NaSiSe2 (space group C2/m), Se migration by the vacancy mechanism, charge: -2, path: the easiest by ML-HSE06 on a learned potential's paths => Em 0.72 eV
non-crystalline As14Ge20Se39Te27 by ML-DFT (r2SCAN) (remark: a learned potential made the glass) => total dielectric constant (electronic + ionic) 13.4
aluminum nitride (10-10) (P63mc) with a lanthanum(0001) (P63/mmc) overlayer, fit 2 by ML-r2SCAN+rVV10 with HSE06 band edges (remark: this method failed a lab check) => barrier height ΦBn 2.42 eV
amorphous Si72In28 oxide by ML-r2SCAN with HSE06's shift (remark: a learned potential made the glass; this method failed a lab check) => estimated Tauc-plot optical bandgap 4.34 eV
PuBi2Na3S6 (space group C2/m), at 300 K by ML-r2SCAN+rVV10 => κ_lat without phonon-isotope scattering 1.70 W m⁻¹ K⁻¹
potassium metaantimonate/LaAl0.5Sc0.5O3 interface, coherently strained to (001)-oriented PbSnO3 by an ML model of a dielectric-dependent hybrid + spin-orbit coupling (remark: this method failed a lab check) => CBO (LaAl0.5Sc0.5O3 relative to KSbO3) 3.95 eV
β-In0.25Ga1.75O3/β-Al1.5Ga0.5O3 interface, coherently strained to (001)-oriented β-Al0.25Ga1.75O3 by an ML model of a dielectric-dependent hybrid + spin-orbit coupling (remark: this method failed a lab check) => CBO (β-Al1.5Ga0.5O3 relative to β-In0.25Ga1.75O3) 1.47 eV
AuGa on AlGaAs2(001) by ML-DFT (r2SCAN) => specific interface energy γi 0.74 J m⁻²
In2Ag8Mn (space group Immm) by ML-DFT (r2SCAN) => enthalpy of formation 0.00 eV/atom
nickel fluoride (100) (P42/mnm) with an aluminum(111) (Fm-3m) overlayer by ML-r2SCAN+rVV10 with HSE06 band edges (remark: this method failed a lab check) => barrier height ΦBn 2.31 eV
Nb3Y2H3Br4Cl3 (0 0 1) (space group P-1) by ML-r2SCAN+rVV10 => valence band maximum below the vacuum level 4.56 eV
Mn (space group P4132), dilute La solute by ML-DFT (r2SCAN) => solution energy referenced to the solute's elemental chemical potential 1.91 eV